Surrogate-model predictions

Task: estimate the ML-estimated HSE06 result for the H_i-Ni_i complex in argutite (GeO2).
Answer: equilibrium binding energy at the valence band's top -0.59 eV

Q: What does estimated HSE06 give for Li on Al's site next to Sn on Al's site in sapphire (Al2O3)?
A: The stabilization energy of the pair in Li_Al(0) + Sn_Al(+1) → Li_Al–Sn_Al(+1) is 0.45 eV.

Task: estimate the surrogate HSE06 hybrid DFT result for vanadium substituting for Si next to interstitial Cu in 4H-SiC.
Answer: binding energy (positive if they attract) (vanadium_Si(-1) + Cu_i(0) → vanadium_Si–Cu_i(-1)) 1.01 eV

Task: estimate the ML-estimated HSE06 result for a H atom at an interstitial site beside substitutional W on the Cd sublattice in zinc-blende CdTe.
Answer: energy lowering upon pairing, W_Cd(+2) + H_i(+1) → W_Cd–H_i(+3) -0.45 eV

Q: What does ML-predicted HSE06 give for a single Mg atom replacing C adjacent to Sb substituting for C in C [Fd-3m]?
A: The binding energy when E_F lies at mid-gap is 3.78 eV.

Task: estimate the ML-predicted HSE06 result for the nearest-neighbour pair of interstitial Cr and Sb at a site normally held by Ge in diamond-cubic Ge.
Answer: binding energy (attraction positive) for Sb_Ge(+1) + Cr_i(+1) → Sb_Ge–Cr_i(+2) -0.18 eV

Task: estimate the ML-HSE06 result for the Pt_Si-Si_i complex in diamond cubic Si.
Answer: energy lowering upon pairing, Pt_Si(-1) + Si_i(0) → Pt_Si–Si_i(-1) 2.42 eV

Q: What does ML-HSE06 give for the nearest-neighbour pair of the Na interstitial and the Ni interstitial in zinc-blende GaP?
A: The reaction energy gain for Na_i(+1) + Ni_i(0) → Na_i–Ni_i(+1) is 0.14 eV.

Task: estimate the estimated HSE06 result for a Li atom occupying an In site next to Si replacing an In atom in zinc-blende InP [F-43m].
Answer: binding energy associated with Li_In(-2) + Si_In(+1) → Li_In–Si_In(-1) 0.62 eV

Task: estimate the ML-estimated HSE06 result for the 1NN complex of N on the Se sublattice with a single Br atom replacing Se in sphalerite ZnSe.
Answer: equilibrium binding energy at mid-gap 0.47 eV

Task: estimate the surrogate HSE06 result for a nearest-neighbor pair of In substituting for Hf and substitutional B on the Hf sublattice in monoclinic HfO2.
Answer: charge-conserving binding energy for B_Hf(-2) + In_Hf(-1) → B_Hf–In_Hf(-3) -0.12 eV

Q: What does ML-predicted HSE06 give for Ga on O's site next to Sc on Zr's site in m-ZrO2?
A: The pair binding energy at total charge -2 is 0.05 eV.

Q: What does surrogate HSE06 give for the first-neighbour pair formed by the Zr-on-Mg substitution and the Ga-on-Mg substitution in rock-salt MgO?
A: The charge-conserving binding energy for Ga_Mg(+1) + Zr_Mg(+1) → Ga_Mg–Zr_Mg(+2) is -0.29 eV.

Task: estimate the ML-estimated HSE06 result for the nearest-neighbour configuration of La occupying one Zr site and C on the Hf sublattice in HfZrO4 [Pc] (an ordered alloy).
Answer: fixed-charge binding energy (q = +1) 1.31 eV

Q: What does ML-predicted HSE06 give for the F_N-Si_N complex in wurtzite GaN [P63mc]?
A: The binding energy of the +2 complex is 0.36 eV.

Task: estimate the estimated HSE06 result for As at a site normally held by N next to Sn at a site normally held by Al in wurtzite AlN.
Answer: binding energy (attraction positive) for As_N(0) + Sn_Al(-1) → As_N–Sn_Al(-1) 0.69 eV

Q: What does ML-estimated HSE06 give for the Cl_S-Te_S complex in bulk 2H-WS2?
A: The binding energy (Fermi level at the conduction band's bottom) is -0.01 eV.

Q: What does ML-HSE06 give for one Si atom in place of a host Ga atom adjacent to the La_Ga substitutional defect in β-Ga2O3?
A: The binding energy (positive if they attract) (La_Ga(+1) + Si_Ga(+1) → La_Ga–Si_Ga(+2)) is -0.05 eV.

Q: What does estimated HSE06 give for Ge on Si's site next to Y on Si's site in alpha-quartz SiO2 [P3221]?
A: The binding energy with the Fermi level at the conduction band's bottom is -0.58 eV.

Task: estimate the ML-predicted HSE06 result for the In_Zn-O_i complex in crystalline InGaZnO4, with Ga and Zn ordered in rows.
Answer: pair binding energy for a Fermi level at the conduction band's bottom 1.43 eV

Task: estimate the ML-estimated HSE06 result for the Se_N-Mn_i pair in beta-Si3N4.
Answer: defect-pair binding energy for Se_N(0) + Mn_i(0) → Se_N–Mn_i(0) 1.13 eV

Task: estimate the estimated HSE06 result for In on Zn's site next to Nb on Zn's site in zinc-blende ZnS.
Answer: Fermi-level-dependent binding energy at the conduction band's bottom 0.36 eV

Task: estimate the ML-predicted HSE06 result for interstitial Cl in the first coordination shell of a single In vacancy in c-In2O3.
Answer: energy released by the reaction v_In(-3) + Cl_i(+1) → v_In–Cl_i(-2) 2.46 eV

Task: estimate the surrogate HSE06 result for Sn on In's site next to W on Ga's site in In0.5Ga0.5As, with In and Ga in alternate (001) planes (the real alloy is mostly random).
Answer: energy gain upon Sn_In(+1) + W_Ga(+1) → Sn_In–W_Ga(+2) -0.26 eV